| formula | method | remark | formation energy per atom (ΔE$_{f}$) [eV atom⁻¹] |
|---|---|---|---|
| a-Sb$_{26}$Ge$_{17}$Se$_{57}$ | ML-r2SCAN+D3 | a learned potential made the glass | -0.16 |
| amorphous Sb23Ge11Se43S23 | ML-r2SCAN+D3 | a learned potential made the glass | -0.19 |